Estimates for ideal, clean interfaces

According to estimated r2SCAN+rVV10, Ta6S(001) on a CuAu(001) substrate has a work of separation of 4.5 J m-2.
At the estimated r2SCAN+rVV10 level, Co2FeAl(110) on an YSF(10-10) substrate (remark: this method failed a lab check: work of separation) shows a work of separation of 1.37 J m-2.
According to estimated r2SCAN+rVV10, Ti3Al(0001) on an InGaAs2(100) [zincblende (110)] substrate (remark: this method failed a lab check: work of separation) has a work of separation of 2.46 J m-2.
According to estimated r2SCAN+rVV10, AcH2(110) on a MgGeP2(100) substrate (remark: this method failed a lab check: work of separation) has a work of separation of 1.82 J m-2.
According to estimated r2SCAN+rVV10, Pm-3m TiIr3(100) on I41/a SrZnF4(001) (remark: this method failed a lab check: work of separation) has a work of separation of 1.67 J m-2.
At the estimated r2SCAN+rVV10 level, TiN(100) on a cubic CdS(110) substrate (remark: this method failed a lab check: work of separation) shows a work of separation of 0.7 J m-2.
According to estimated r2SCAN+rVV10, HoMg(110) on a Ni3N(11-21) substrate has a work of separation of 3.68 J m-2.
At the estimated r2SCAN+rVV10 level, Sm(0001) on a Ta3B2(110) substrate shows a work of separation of 3.67 J m-2.
At the estimated r2SCAN+rVV10 level, YSe(100) on a TiW(100) [bcc (100)] substrate shows a work of separation of 1.61 J m-2.
At the estimated r2SCAN+rVV10 level, RuAs2(101) on a Na3OCl(100) substrate shows a work of separation of 1.34 J m-2.
According to estimated r2SCAN+rVV10, TiB(101) on a HoTe(100) substrate has a work of separation of 2.17 J m-2.
According to estimated r2SCAN+rVV10, Os(0001)/Ti-terminated tetragonal perovskite-structured PbTiO3(100) (remark: this method failed a lab check: a work of adhesion's change between two substrates) has a work of separation of 2.03 J m-2.
According to estimated r2SCAN+rVV10, Pm-3m LaMg(100) on I4/mmm Mn3Ga(001) has a work of separation of 2.39 J m-2.
At the estimated r2SCAN+rVV10 level, NbIr(101) on a RhF3(10-14) substrate (remark: this method failed a lab check: work of separation) shows a work of separation of 3.41 J m-2.
At the estimated r2SCAN+rVV10 level, MnAs(10-10) on a Ti2N(110) substrate shows a work of separation of 3.22 J m-2.
At the estimated r2SCAN+rVV10 level, AgMg(110)/rock salt-structured NbN(110) (remark: this method has passed no lab check, and failed one on pairs that react) shows a work of separation of 2.51 J m-2.